Estimates for ideal, clean interfaces

We ran surrogate r2SCAN+rVV10 on an orthorhombic SiSe2(110)/orthorhombic KAuO2(010) stack and found that its work of separation is 0.25 J/m².
When an orthorhombic CoB(001)/orthorhombic CaSO4(001) stack is calculated with surrogate r2SCAN+rVV10 (remark: this method failed a lab check: work of separation), the work of separation is 0.55 J/m².
When Fd-3m YIr2(110) on C2221 Y3TaO7(100) is calculated with surrogate r2SCAN+rVV10 (remark: this method failed a lab check: work of separation), the work of separation is 2.38 J/m².
When a marcasite-type NiSb2(101)/body-centered cubic K(110) stack is calculated with surrogate r2SCAN+rVV10, the work of separation is 1.09 J/m².
When a half-Heusler TaRuSb(110)/cubic HgF2(111) stack is calculated with surrogate r2SCAN+rVV10, the work of separation is 2.76 J/m².
We ran surrogate r2SCAN+rVV10 on a monoclinic Pb2O3(100)/cubic CdTe(110) stack and found that its work of separation is 0.49 J/m².
When a cubic TiNiSn(100)/matlockite-type CaHBr(001) stack is calculated with surrogate r2SCAN+rVV10, the work of separation is 0.37 J/m².
We ran surrogate r2SCAN+rVV10 on a cubic Fe(110)/tetragonal CuInSe2(110) stack (remark: this method failed a lab check: work of separation) and found that its work of separation is 1.86 J/m².
We ran surrogate r2SCAN+rVV10 on P63mc ZnS(0001)A on Fm-3m BaF2(111) and found that its work of separation is 0.6 J/m².
When R-3m SrSn2As2(0001) on P63/mmc BN(0001) is calculated with surrogate r2SCAN+rVV10 (remark: this method failed a lab check: work of separation), the work of separation is 0.27 J/m².
We ran surrogate r2SCAN+rVV10 on an antifluorite Rh2P(110)/cubic Co2MnSi(110) stack and found that its work of separation is 4.14 J/m².
We ran surrogate r2SCAN+rVV10 on Pnma BaH2(001) on R3m InSe(0001) and found that its work of separation is 0.38 J/m².
We ran surrogate r2SCAN+rVV10 on an orthorhombic CaAg(001)/cubic CoAl2O4(100) stack (remark: this method failed a lab check: work of separation) and found that its work of separation is 2.26 J/m².
We ran surrogate r2SCAN+rVV10 on a pyrite-type PtAs2(110)/orthorhombic NiFe2O4(100) [spinel (110)] stack and found that its work of separation is 1.45 J/m².
We ran surrogate r2SCAN+rVV10 on a γ-Ni(110)/SnSe(100) [Pnma] stack (remark: this method failed a lab check: work of separation) and found that its work of separation is 2.07 J/m².
When P42/mnm CrO2(110) on Pm-3m LaZn(110) is calculated with surrogate r2SCAN+rVV10, the work of separation is 3.51 J/m².
When a cubic Ni3Ge(110)/cubic Li2S(111) stack is calculated with surrogate r2SCAN+rVV10 (remark: this method failed a lab check: work of separation), the work of separation is 1.78 J/m².
When a L12 ScRh3(100)/rhombohedral RbNdS2(10-14) stack is calculated with surrogate r2SCAN+rVV10 (remark: this method failed a lab check: work of separation), the work of separation is 1.56 J/m².
When Al(001) on BaO-ended BaTiO3(001) (cubic perovskite structure) is calculated with surrogate r2SCAN+rVV10 (remark: this method failed a lab check: a work of adhesion's change between two substrates), the work of separation is 0.6 J/m².
We ran surrogate r2SCAN+rVV10 on a D019 Ti3Al(0001)/rhombohedral Bi2Se3(0001) stack (remark: this method failed a lab check: work of separation) and found that its work of separation is 2.18 J/m².
We ran surrogate r2SCAN+rVV10 on Fd-3m PrPt2(100) on Pm-3m SrHg(110) and found that its work of separation is 2.02 J/m².
When a hexagonal Co(10-10)/rhombohedral CuAlO2(01-12) stack is calculated with surrogate r2SCAN+rVV10 (remark: this method failed a lab check: work of separation), the work of separation is 1.45 J/m².
We ran surrogate r2SCAN+rVV10 on Pm-3m MgPd(111) on Pm-3m HfRu(110) and found that its work of separation is 3.26 J/m².
When Fm-3m CoSi2(110) on Pm-3m VIr3(111) is calculated with surrogate r2SCAN+rVV10, the work of separation is 4.69 J/m².
We ran surrogate r2SCAN+rVV10 on a cubic Ir(111)/hexagonal LaZn5(0001) stack and found that its work of separation is 4.34 J/m².
We ran surrogate r2SCAN+rVV10 on an orthorhombic Cu2GeTe3(121)/cubic ScNiBi(110) stack (remark: this method failed a lab check: work of separation) and found that its work of separation is 1.54 J/m².
When P63/mmc Ti2AlN(10-10) on P63/mmc Ru(0001) is calculated with surrogate r2SCAN+rVV10, the work of separation is 2.93 J/m².
When a fcc Cu(111)/CrSi2-type TaGe2(10-10) stack is calculated with surrogate r2SCAN+rVV10, the work of separation is 2.74 J/m².
When a L12 NbRh3(100)/cubic Mo3Ga(110) stack is calculated with surrogate r2SCAN+rVV10, the work of separation is 5.12 J/m².
When a cubic SrN2O6(110)/orthorhombic GeSe(001) stack is calculated with surrogate r2SCAN+rVV10, the work of separation is 0.19 J/m².
When Si-terminated Mo5Si3(110) covered by Be(0001) is calculated with surrogate r2SCAN+rVV10 (remark: this method has passed no lab check, and failed one on pairs that react), the work of separation is 2.26 J/m².
When an orthorhombic Mg2SiO4(100)/orthorhombic Si2N2O(010) stack is calculated with surrogate r2SCAN+rVV10, the work of separation is 2.54 J/m².